Estimated by a model fitted to DFT

We ran ML-HSE06 on a Cu interstitial paired with a Mn interstitial in m-HfO2 and found that its pair binding energy at total charge +3 is -0.03 eV.
When a nearest-neighbor pair of a C_Si substitution and beryllium at a silicon site in α-quartz SiO2 is calculated with ML-predicted HSE06, the binding energy, neutral complex from neutral partners is 1.17 eV.